Surrogate-model predictions for possibly hypothetical materials (not simulated directly)

Task: estimate the ML-DD-RSH-CAM result for substitutional F on the Se site (FSe) in Rh2Ge3Se3 (#148) (remark: further charges may be stable).
Answer: E_CBM - E(0/+1) 0.22 eV

Task: estimate the ML-r2SCAN result for Al8Ir3Sc3 (#12).
Answer: bulk-to-shear modulus ratio 2.14

Task: estimate the ML-r²SCAN shifted to the HSE06 gap result for Ac2PH2Cl (P-3m1).
Answer: optical birefringence at 589 nm 0.087

Q: What does ML-r²SCAN+rVV10 and r²SCAN give for NbAg3O2Se2 (#35)?
A: The C13 is 34 GPa.

Task: estimate the ML-r²SCAN+rVV10 result for HgAl3BeTe5 (#12).
Answer: phonon contribution to the Helmholtz free energy (T = 1000 K) -436 meV atom⁻¹

Task: estimate the ML-r²SCAN+rVV10 result for Bi4Ho3TeS8 (#166).
Answer: σ_abs/V for a small spherical nanoparticle in water at λ = 700–1350 nm 8.9 μm²/μm³

Task: estimate the ML-r²SCAN+rVV10 result for a (10-1) slab of HfTe3 (#11).
Answer: isotropic surface stress f (tensile positive) 0.12 N/m

Task: estimate the ML-r2SCAN result for a (110) slab of Co2MgLa2 (#127).
Answer: isotropic surface stress f (tensile positive) 0.60 N/m